Machine-learning estimates for possibly hypothetical materials (not calculations)

ML-DFT (r2SCAN) gives Ag₂Bi₄GeNa₆O₁₅ (Cc) a formation energy per atom of -1.30 eV per atom.
ML-HSE06 + SOC predicts that a CdSe₀.₅₆₂₅S₀.₄₃₇₅/Al₀.₅₆₂₅In₀.₄₃₇₅As heterostructure on a (001) GaSb substrate (remark: this method failed a lab check) has a CBO (In₀.₄₃₇₅Al₀.₅₆₂₅As − CdS₀.₄₃₇₅Se₀.₅₆₂₅) of 0.44 eV.